{"formula": "Mg3InTe6", "sg": "Cmmm", "xc": "ML-DFT (r2SCAN)", "electronic DOS at the Fermi energy [per eV per atom]": 0.30}
{"formula": "SrMg6", "sg": "F-43m", "xc": "ML-DFT (r2SCAN)", "electronic DOS at the Fermi energy [per eV per atom]": 0.48}
{"formula": "Zr3Zn2Au4", "sg": "C2/m", "xc": "ML-DFT (r2SCAN)", "electronic DOS at the Fermi energy [per eV per atom]": 0.47}
{"formula": "Pd3AuO6", "sg": "Cmmm", "xc": "ML-DFT (r2SCAN)", "electronic DOS at the Fermi energy [per eV per atom]": 0.22}
{"formula": "Ca8Rh2Cu", "sg": "Cm", "xc": "ML-DFT (r2SCAN)", "electronic DOS at the Fermi energy [per eV per atom]": 0.55}
{"formula": "NiPd5Au6", "sg": "Immm", "xc": "ML-DFT (r2SCAN)", "electronic DOS at the Fermi energy [per eV per atom]": 0.50}
{"formula": "Sc2Pt3Si5", "sg": "Cmc21", "xc": "ML-DFT (r2SCAN)", "electronic DOS at the Fermi energy [per eV per atom]": 0.18}
{"formula": "Ba6MgAu2", "sg": "Immm", "xc": "ML-DFT (r2SCAN)", "electronic DOS at the Fermi energy [per eV per atom]": 0.9}